Machine-learning estimates, not calculations

ML-r²SCAN+rVV10 predicts that a film of Cu(111) on TiGe2(010) has a work of separation of 2.56 J/m².